Surrogate-model predictions

Task: estimate the ML-estimated DFT-HSE06 result for a Li interstitial defect next to a Li interstitial defect in monoclinic HfO₂ (space group P2₁/c).
Answer: pairing energy for neutral pair from neutral constituents (energy cost of separating the pair) 0.76 eV

Task: estimate the ML-DFT-HSE06 result for Ge on Al's site next to N on O's site in θ-Al2O3 (space group C2/m).
Answer: pairing energy for Ge_Al¹⁺ + N_O¹⁺ ⇌ (Ge_Al–N_O)²⁺ (energy cost of separating the pair) -0.58 eV